Surrogate-model predictions

Cl_{C}–Na_{i} in 3C-SiC was studied in surrogate HSE06, where its binding energy Eb (positive means attraction) for Fermi energy at mid-gap equals -0.93 eV. Mg_{Hf}–Cr_{i} in ferroelectric orthorhombic HfO2 was studied in surrogate HSE06, where its binding energy Eb (positive means attraction) for Mg_{Hf}^{2-} + Cr_{i}^{-} -> (Mg_{Hf}–Cr_{i})^{3-} equals 0.07 eV.